hexagonal C3Ca3N3Ni [P6_3/m, hexagonal] by ML-r²SCAN → Poisson's ratio (μ) 0.35